Estimated by a model fitted to DFT

When the +5 state of mobile interstitial Ta in anatase TiO2 is calculated with ML-estimated HSE06, the diffusion barrier is 2.44 eV.